Machine-learning estimates, not calculations

ML-HSE06 run on rock-salt MgO, Y atom occupying a Mg site beside N substituting for O (remark: shallow levels aren't counted) finished: +2/+1 level relative to the VBM = 0.5 eV